Properties predicted by machine learning for known or invented materials.

With ML-r²SCAN, we obtain for Au<sub>4</sub>Ca<sub>3</sub>Zn (No. 59) a Re(ε) at 633 nm of -6.

With ML-r²SCAN, we obtain for a neutral O vacancy in BaCaGa4O8 (Imm2) (O-rich) a formation energy of the unrelaxed defect of 4.9 eV.

With ML-r²SCAN, we obtain for AuCa<sub>2</sub>ClO<sub>2</sub> (No. 1) a cohesive energy per atom of 4.8 eV/atom.

Calculations on NiSbSr<sub>2</sub> (No. 225) with ML-r2SCAN with spin–orbit coupling yield a conduction-band spin-splitting coefficient α of 0.000 eV Å.

With ML-r²SCAN, we obtain for CeN<sub>2</sub>PaSe (No. 107) an ε″ (interband, 0.75 eV) of 4.0.

With ML-r²SCAN, we obtain for Cu<sub>5</sub>Ga<sub>5</sub>La<sub>2</sub> (No. 47) a dielectric loss factor ε″ at 633 nm wavelength of 24.

Calculations on Th3P4-type As<sub>4</sub>Th<sub>3</sub> with ML-r2SCAN+rVV10 yield an elastic modulus c<sub>12</sub> of 58 GPa.

With ML-r²SCAN, we obtain for Ga<sub>2</sub>Ni<sub>2</sub>Sr (No. 129) a largest local moment of 0.28 μ_B.

Calculations on CrCo5Zn4 (P4/mmm) with ML-r²SCAN yield a hyperbolic window width of 0.00 eV.

With ML-r²SCAN, we obtain for Ca2PdPt2 (Cm) an unscreened intraband plasma energy of 3.2 eV.

Calculations on Rh<sub>5</sub>Sb<sub>4</sub>Ta (No. 123) with ML-r²SCAN yield a hyperbolic window width of 0.00 eV.

With ML-r²SCAN, we obtain for a neutral C-site vacancy in C<sub>33</sub>Sc<sub>7</sub>TaTi<sub>22</sub>W<sub>3</sub> (No. 8) a change in net spin moment caused by a single vacancy of 0.00 μ_B.